Crystal, Symmetry, Functional, Hole mass [m_e]
NaTl₂Sc₃F₁₂, R3̄m, ML-r²SCAN, 8.9